Machine-learning estimates for real and hypothetical materials:

| compound | symmetry | case | method | remark | result |
|---|---|---|---|---|---|
| amorphous Zr16.6Si14.2B3O66.2 | - | - | ML-r²SCAN+rVV10 | a learned potential made the glass | formation energy per atom -3.23 eV per atom |
| Zr6Cu5Al | Immm | - | ML-r2SCAN | - | heat of formation -0.17 eV per atom |
| Ba4Sc2GaSn4 | Aem2 | (311) surface | ML-r2SCAN | - | electron work function 2.86 eV |
| BaCa2P2 | P-3m1 | (0001) surface plane, from the bulk band edges | ML-r²SCAN+rVV10 | - | ionisation energy 3.10 eV |
| W(110)/TaSi2(0001) interface | - | - | ML-r²SCAN+rVV10 | this method failed a lab check | ideal work of separation 5.44 J m⁻² |
| SrZr0.25Sn0.75O3/NaSbO3 on La0.5Bi0.5AlO3(001) | - | - | an ML model of a dielectric-dependent hybrid + spin-orbit coupling | this method failed a lab check | valence band step from NaSbO3 to SrZr0.25Sn0.75O3 0.46 eV |
| monoclinic Ba2TiO4 | - | - | ML-HSE06 with spin-orbit coupling where it matters, over all directions | - | average electron effective mass 1.09 m_e |
| LaCo4Ni | P-6m2 | - | ML-r2SCAN | - | predicted electronic band gap 0.00 eV |
| SrAs2 | P21/c | - | ML-HSE06 | - | predicted electronic band gap 0.92 eV |
| La0.58Si0.34Ti0.08O1.71 glass | - | - | ML-r2SCAN | a learned potential made the glass | formation energy per atom -3.46 eV per atom |
| Mg7TiFeCo3 | Fm-3m | - | ML-r2SCAN | - | bulk elastic modulus 69 GPa |
| Cs3MnSn4Sb5 | Pc | - | ML-r²SCAN+rVV10 | - | effective hole mass 1.15 m_e |